Machine-learned estimates follow: all values approximate what the named method would give, and none is a calculation or measurement. Some random noise has been added.

The estimated r²SCAN prediction for the segregation energy (negative when the best interface site is more stable than a site inside the semiconductor) of the scandium interstitial sitting between the ScNi₂Ga (relaxed from COD 1523490) film and the Si (111) surface (remark: an idealized interface) is -2.4 eV.
Checked the estimated r²SCAN segregation energy per atom (most stable interface position minus a position inside the semiconductor) for one beryllium atom in place of a host Si atom sitting between the Ga₂O₃ film and the Si (100) surface (remark: an idealized interface; a learned potential made the glass) and got -1.1 eV.
Turning to the sulfur interstitial at the SiGe (100) face beneath a layer of VPd₃ (relaxed from COD 2311010) (remark: an idealized interface), the estimated r²SCAN solute segregation energy (energy with the dopant at its preferred interface site less that with it in the semiconductor) amounts to about -2.28 eV.
According to estimated r²SCAN, the segregation energy (dopant energy at the best interface site minus that inside the semiconductor) for a single oxygen interstitial sitting between the TiSi (FeB type) film and the Ge (110) surface (remark: an idealized interface) equals -1.44 eV.
If estimated r²SCAN is used for the WGe₂/Si (100) heterointerface hosting the Ta_i defect (remark: an idealized interface), the resulting solute segregation energy (energy with the dopant at its preferred interface site less that with it in the semiconductor) is -2.2 eV.
For an extra fluorine atom between lattice sites at the interface that Ge (100) forms with GdSi (remark: an idealized interface), estimated r²SCAN gives the segregation energy (negative when the best interface site is more stable than a site inside the semiconductor) as -3.80 eV.
Checked the estimated r²SCAN segregation energy for an interstitial gold atom where RhSi meets Si (100) (remark: an idealized interface) and got -2.5 eV.
Property: segregation energy (minimum dopant energy over interface sites minus its energy within the semiconductor); system: a substitutional carbon atom sitting between the Sb (arsenic type) film and the Si (110) surface (remark: an idealized interface); estimated r²SCAN value: -0.1 eV.
Applied to interstitial sodium at the junction of Ta₀.₉Nb₀.₁O₂.₅ and Si (100) (remark: an idealized interface; a learned potential made the glass), estimated r²SCAN gives the best-site segregation energy as -2.77 eV.
Checked the estimated r²SCAN best-site segregation energy (interface minus semiconductor interior) for an interstitial silver atom at the junction of V and SiGe (110) (remark: an idealized interface) and got -1.9 eV.
When indium at a site normally held by Si at the buried interface of ZrGe-covered Si (111) (remark: an idealized interface) is treated with estimated r²SCAN, the interfacial dopant segregation energy is -1.4 eV.
Estimated r²SCAN predicts the interfacial segregation energy for one cobalt atom in an interstitial position at the Rh/Si (100) interface (remark: an idealized interface) to be -2.0 eV.
When one selenium atom in place of a host Si atom at the plane of contact between V₃B₂ and Si (100) (remark: an idealized interface) is treated with estimated r²SCAN, the segregation energy is -1.9 eV.
For a system consisting of the Al_i defect at the interface of HfN on Si (110) (remark: an idealized interface), the estimated r²SCAN best-site segregation energy (interface minus semiconductor interior) is about -2.31 eV.
